Approximate values: calculated results with some random noise added.

This section concerns the YSi2 (103) (I4_1/amd)/GeO2 (10-10) (P3_121) contact (remark: this method failed a lab check: a barrier's change between two metals on one substrate), whose electron barrier in approximate r²SCAN+rVV10 with HSE06 band edges is about 1.20 eV.
Density functional theory with approximate r2SCAN puts the migration barrier (in all three dimensions) for In migration by the interstitial mechanism in LaAlO3 (R-3c, rhombohedral, charge +3) (remark: The lowest form distorts the whole of the smaller supercell, so paths through it had only the larger one's lighter search) at 1.2 eV.
The approximate r²SCAN+rVV10 with HSE06 band edges data give the hole barrier from the lower sheet into the upper for the 2D heterostructure LaOCl/CdBr2 (remark: this method failed a lab check: barrier for holes) as about -0.26 eV.
Density functional theory with approximate LDA (VASP, on a learned potential's structure) puts the segregation energy per defect for the Ru (11-22) grain boundary with S at interstitial site 1 at about -0.49 eV.
The approximate HSE06 functional places the transition level above valence band (+1/-1) for a Si(N) center in β-Si3N4 at 3.07 eV.
The approximate r2SCAN value of the upper bound on the migration barrier (within the (1 0 0) plane) for As migration by the interstitial mechanism in Ga2O3 (C2/m, β-phase, charge +3) is 1.77 eV.
Within the approximate r2SCAN approximation, the migration barrier (in all three dimensions) for Li(i) migration in zinc-blende BAs (singly positive) takes the value 1.23 eV.
